Calculated results with some random noise added

We ran approximate HSE06 hybrid DFT on the complex formed by a La-on-Hf substitution and a Si-on-Hf substitution in hafnium oxide [Pca2$_{1}$] (remark: the host may rearrange around La_Hf–Si_Hf(+1)) and found that its ε(+/0) − E$_{v}$ is 0.85 eV.
When C on O's site next to Ge on Zr's site in monoclinic ZrO2 [P21/c] is calculated with approximate HSE06 hybrid DFT (remark: the host may rearrange around C_O–Ge_Zr(+6); C_O–Ge_Zr(+6) may not be converged), the ε(6+/4+) − E$_{v}$ is 2.09 eV.
We ran approximate HSE06 hybrid DFT on an O vacancy in cubic scandium oxide and found that its ε(+/0) − E$_{v}$ is 4.29 eV.
When the complex formed by a C-on-S substitution and a P-on-S substitution in 2H-molybdenum disulfide is calculated with approximate HSE06 hybrid DFT (remark: C_S–P_S(-2) has its parts in two layers), the ε(-/2-) − E$_{v}$ is 1.03 eV.
When the complex formed by a Ca-on-Al substitution and a Ti-on-Al substitution in corundum (alumina) is calculated with approximate HSE06 hybrid DFT, the ε(-/2-) − E$_{v}$ is 7.09 eV.
We ran approximate HSE06 hybrid DFT on Se on Si's site next to Zn on Si's site in diamond cubic Si [Fd-3m] and found that its ε(+/0) − E$_{v}$ is 0.57 eV.
When the complex formed by a S-on-P substitution and a P vacancy in zincblende indium phosphide is calculated with approximate HSE06 hybrid DFT (remark: the host may rearrange around S_P–v_P(0)), the ε(2+/0) − E$_{v}$ is 0.69 eV.
When the complex formed by a Mg-on-Hf substitution and a W-on-Hf substitution in HZO [Pc] (an ordered alloy) is calculated with approximate HSE06 hybrid DFT (remark: the host may rearrange around Mg_Hf–W_Hf(+3); the host may rearrange around Mg_Hf–W_Hf(+2)), the ε(3+/2+) − E$_{v}$ is 0.74 eV.
We ran approximate HSE06 hybrid DFT on the complex formed by a Be-on-Ga substitution and a F interstitial in wurtzite gallium nitride [P6$_{3}$mc] (remark: Be_Ga–F_i can rearrange into a lower defect) and found that its ε(0/-) − E$_{v}$ is 1.99 eV.
When the complex formed by an O vacancy and a H interstitial in bixbyite indium oxide [Ia-3] is calculated with approximate HSE06 hybrid DFT (remark: the atom fills the vacancy), the ε(3+/+) − E$_{v}$ is 1.94 eV.
When the complex formed by a Hf-on-In substitution and a Ga vacancy in IGZO [P2/m] (an ordered alloy) is calculated with approximate HSE06 hybrid DFT (remark: Hf_In–v_Ga(+3) can rearrange into a lower defect; the host may rearrange around Hf_In–v_Ga(+3); Hf_In–v_Ga(+2) can rearrange into a lower defect; the host may rearrange around Hf_In–v_Ga(+2); Hf_In–v_Ga can rearrange into a lower defect), the ε(3+/2+) − E$_{v}$ is 0.7 eV.
We ran approximate HSE06 hybrid DFT on the complex formed by a N-on-O substitution and a N-on-O substitution in cuprite (cuprous oxide) and found that its ε(0/-) − E$_{v}$ is 0.19 eV.